{"formula": "In₆Cu₄Ni₃Sb₉As₂", "sg": "P-42m", "xc": "ML-DFT-r2SCAN", "plasma frequency [eV]": 3.17}
{"formula": "Y10Ge3Sb3", "sg": "P-62m", "xc": "ML-DFT-r2SCAN", "plasma frequency [eV]": 2.07}
{"formula": "Ba₆InN", "sg": "C2/m", "xc": "ML-r2SCAN+rVV10", "plasma frequency [eV]": 1.38}
{"formula": "SrAlSi₂", "sg": "P-3m1", "xc": "ML-DFT-r2SCAN", "plasma frequency [eV]": 2.49}
{"formula": "Ba₄V₁₂InGaSi₄", "sg": "Amm2", "xc": "ML-DFT-r2SCAN", "plasma frequency [eV]": 1.34}
{"formula": "BaAgIn₂Ga", "sg": "I4mm", "xc": "ML-DFT-r2SCAN", "plasma frequency [eV]": 5.23}
{"formula": "Hf₂Mg₄As₃W₃N₆", "sg": "Immm", "xc": "ML-r2SCAN, from the Fermi surface", "mean intraband plasma frequency [eV]": 2.97}
{"formula": "Y2PdAu3", "sg": "R32", "xc": "ML-DFT-r2SCAN", "plasma frequency [eV]": 4.00}